Machine-learning estimates (not calculations)

Al₇SnAg₂₃EuF₄₈ [#1] | ML-HSE06 | predicted band gap 0.5 eV